Q: What does ML-HSE06 + spin-orbit coupling give for the interface of In0.375Ga0.625As0.25Sb0.75 with InAs1−xPx (x = 0.3125) (substrate: GaSb(001)) (remark: this method failed a lab check)?
A: The hole barrier from the first layer into the second is 0.6 eV.